Rough figures, taken from calculations and perturbed at random

approximate HSE06 gives a single Cl atom replacing C next to P at a site normally held by C in 4H-SiC (remark: Cl_C–P_C(+4) may not be converged) a fixed-charge binding energy (q = +4) of -1.62 eV. approximate HSE06 gives Mg on Al's site next to Zn on Al's site in wurtzite AlN (P63mc) an energy gain upon Mg_Al(0) + Zn_Al(0) → Mg_Al–Zn_Al(0) of 0.18 eV. approximate HSE06 predicts that N substituting for Ge paired with substitutional P on the Ge sublattice in Ge-I has a binding energy (Fermi level at the valence band's top) of 0.11 eV. approximate HSE06 predicts that Y on the Hf sublattice in the first coordination shell of one Ta atom in place of a host Hf atom in Hf0.5Zr0.5O2 in hafnia's polar orthorhombic form, with Hf and Zr in alternate (001) planes (remark: some electrons of Ta_Hf–Y_Hf(-5) may be the host's own; Ta_Hf–Y_Hf(-5) may not be converged; some electrons of Ta_Hf(-4) may be the host's own) has a pair binding energy for a Fermi level at the conduction band's bottom of -0.13 eV. approximate HSE06 predicts that a complex of Y replacing a Hf atom and a Cu_i interstitial in monoclinic HfO2 has a binding energy for Y_Hf(-1) + Cu_i(-1) → Y_Hf–Cu_i(-2) of 0.14 eV. approximate HSE06 predicts that the S_O-Sn_Si complex in α-quartz SiO2 has a E_B (neutral) of 0.88 eV. approximate HSE06 gives the V_O defect paired with In substituting for Sn at nearest-neighbour distance in α-SnO (P4/nmm) an association energy for In_Sn(-1) + v_O(+2) → In_Sn–v_O(+1) of 0.81 eV. approximate HSE06 gives a nearest-neighbor pair of tin in place of one silicon atom and substitutional gallium on the silicon sublattice in c-Si a charge-neutral pair binding energy of 0.22 eV. approximate HSE06 predicts that a complex of a C_O substitution and F replacing an O atom in alpha-Al2O3 (R-3c) (remark: C_O–F_O(+5) may not be converged; the host may rearrange around C_O–F_O(+5); C_O(+4) may not be converged) has a binding energy (positive if they attract) (C_O(+4) + F_O(+1) → C_O–F_O(+5)) of -0.86 eV. approximate HSE06 gives substitutional Hf on the Zr sublattice next to Si in place of one Zr atom in monoclinic ZrO2 a E_B (neutral) of 0.2 eV. approximate HSE06 predicts that the 1NN complex of a vacancy left by a missing Ga atom with Sn substituting for Ga in beta-Ga2O3 (remark: Sn_Ga–v_Ga(+2) can rearrange into a lower defect; the host may rearrange around Sn_Ga–v_Ga(+2); Sn_Ga–v_Ga can rearrange into a lower defect; v_Ga(+1) can rearrange into a lower defect; the host may rearrange around v_Ga(+1); v_Ga can rearrange into a lower defect) has a binding energy associated with Sn_Ga(+1) + v_Ga(+1) → Sn_Ga–v_Ga(+2) of 0.28 eV. approximate HSE06 gives an O atom occupying a N site paired with a N_i interstitial in wurtzite GaN (remark: the host may rearrange around O_N–N_i(+1)) a reaction energy gain for O_N(+1) + N_i(0) → O_N–N_i(+1) of 0.37 eV. approximate HSE06 predicts that the nearest-neighbour configuration of Y substituting for Hf and Y occupying one Hf site in hafnon, HfSiO4 has a stabilization energy of the pair in Y_Hf(-1) + Y_Hf(0) → Y_Hf–Y_Hf(-1) of 0.1 eV. approximate HSE06 predicts that the O_C-C_i complex in diamond has a binding energy (positive if they attract) (between neutral defects) of 9.42 eV. approximate HSE06 gives Si on Sc's site next to a vacancy of Sc in bixbyite Sc2O3 (remark: the host may rearrange around Si_Sc–v_Sc(+3); the host may rearrange around v_Sc(+2); a lower state of v_Sc(+2) may be missing) a binding energy for Si_Sc(+1) + v_Sc(+2) → Si_Sc–v_Sc(+3) of 0.81 eV. approximate HSE06 predicts that a Ga atom occupying a Zn site paired with Si substituting for Zn in wurtzite ZnO has a binding energy (positive if they attract) (Fermi level at the valence band's top) of -1.26 eV. approximate HSE06 predicts that interstitial H next to the V_Al defect in rhombohedral perovskite LaAlO3 has a complex binding energy for total charge -2 of 2.06 eV.